Neural-network predictions for known or invented materials.

Cs$_{6}$PtGa$_{4}$S$_{10}$ [I4/mmm] was studied in ML-DFT-r2SCAN, where its directionally averaged lattice thermal conductivity κ$_{l}$ at room temperature for a monoisotopic composition (Peierls–Boltzmann equation, r2SCAN) equals 0.5 W m-1 K-1.
Within ML-r2SCAN+U, MgMnTiO$_{5}$ [C222] (at 300 K) is found to have a lattice contribution to thermal conductivity in the isotopically pure limit of 14 W m-1 K-1.